Crystal, Space group, System, Theory, Remark, Result
AgMg(110) on TaC(001) (rock salt structure), -, -, ML-r2SCAN+rVV10, this method failed a lab check, work of separation 1.65 J/m²
AgSeO2, P-1, temperature: 300, ML-DFT (r2SCAN), -, mean lattice thermal conductivity with one isotope of each element at 300 K by the Boltzmann equation in r2SCAN 1.10 W/(m K)
Al5In3Ga2Sb10, P-4m2, -, ML-DFT (r2SCAN), -, mean lattice thermal conductivity with one isotope of each element at 300 K by the Boltzmann equation in r2SCAN 16.3 W/(m K)
bilayer GaNH3F3, -, -, ML-r2SCAN+rVV10, this method failed a lab check, work of separation 0.538 J/m²
cubic sodium oxide (110)/trigonal Sb2Te(0001) junction, -, -, ML-r2SCAN+rVV10, this method failed a lab check, work of separation 0.53 J/m²
Li2Sc3Ga3As4O4, Pccm, Li vacancy, ML-hybrid DFT (HSE06), further charges may be stable, transition level above valence band (0/-1) 0.00 eV
tetragonal strontium molybdate (001) on cubic indium antimonide (110), -, -, ML-r2SCAN+rVV10 with HSE06 band edges, -, valence offset (film less substrate) -4.01 eV
Sn(100) on MgSiN2(100) (β-NaFeO2 structure), -, -, ML-r2SCAN+rVV10, this method failed a lab check, work of separation 1.25 J/m²
Cs2Sn5Te8Pd12Au, C2, -, ML-DFT (PBEsol), -, phonon-limited resistivity at 300 K 73 μΩ cm
Sr2Ta3Ge5, Ibam, "neutral V_{Ge} center, in the germanium-rich limit", ML-DFT (r2SCAN), -, formation energy 1.44 eV
In0.375Ga0.625P/Si0.4375Ge0.5625 on GaAs(001), -, -, ML-HSE06 + spin-orbit coupling, this method failed a lab check, hole barrier from the first layer into the second -0.63 eV
CaFeTeO6, C2, -, "ML-r2SCAN, quasi-harmonic to first order", -, mean linear thermal expansion at 300 K by r2SCAN 7.4 10⁻⁶/K
Ho6Ir5, Immm, -, ML-DFT (r2SCAN), 4f levels left out, predicted band gap 0.00 eV
1L molybdenum disulfide/copper(111), -, -, ML-r2SCAN+rVV10, -, unrelaxed work of separation 1.00 J/m²
GdAsO4 (gadolinium orthoarsenate), I41/amd, "(100) surface, from the bulk band edges", ML-hybrid DFT (HSE06), -, ionization energy 9.07 eV
cubic sodium oxide (111) on monoclinic lanthanum tantalate (001), -, -, ML-r2SCAN+rVV10 with HSE06 band edges, -, valence offset (film less substrate) 0.98 eV
PtInSi2, P21/m, -, ML-DFT (r2SCAN), -, bulk modulus 112 GPa
BaGe2As2, P42mc, V_{As} center, ML-r2SCAN+rVV10 with HSE06 band edges, further charges may be stable, transition level above valence band (+1/0) 0.15 eV
Sr5Mn2O9(31-1), C2/m, -, ML-r2SCAN+U+rVV10, -, ionization energy 3.96 eV
"glassy Ga–As–S (18 at.% Ga, 38 at.% As and 44 at.% S)", -, -, ML-r2SCAN+D3, a learned potential made the glass, predicted gap without tail states 1.65 eV
glassy Si0.69Sr0.24Mg0.07Ox, -, -, ML-DFT (r2SCAN), a learned potential made the glass, predicted gap with tail states 4.35 eV
CuCo2Se3, P-6m2, -, ML-hybrid DFT (HSE06), -, predicted band gap 0.00 eV
Mg4Ag3In2, C2/m, -, ML-DFT (r2SCAN), -, formation energy -0.13 eV per atom
Ag (elemental silver), Fm-3m, iron dissolved at low concentration, ML-DFT (r2SCAN), -, heat of solution from its element 1.23 eV
Rh(001) on MgF2(110) (rutile structure), -, -, ML-r2SCAN+rVV10 with HSE06 band edges, -, electron barrier 3.33 eV
Na2CaSiO4 (sodium calcium orthosilicate), P213, -, ML-DFT (r2SCAN), -, shear modulus 30.0 GPa
"ErS on Si(111), with segregated Se", -, -, ML-DFT (r2SCAN), -, interface energy 0.10 J/m²
Mg10Si3Sn5As4P12, I-4, -, ML-DFT (r2SCAN), -, predicted band gap 1.25 eV
amorphous As54Sc46 oxide, -, -, ML-DFT (r2SCAN), a learned potential made the glass, predicted gap with tail states 3.69 eV
"glassy Si–Sb–Te (16 at.% Si, 43 at.% Sb and 41 at.% Te)", -, -, an ML model of a learned potential, -, density 5.41 g/cm³
Sr2Mg3S5, Cmc21, -, ML-r2SCANh, without LO-TO splitting, highest zone-center phonon 401 cm⁻¹
MgIrZn2(112), I4/mmm, -, an ML model of the study of adsorption in HSE06 (starting from r2SCAN+rVV10's structures), -, adsorption energy of S by HSE06 -1.58 eV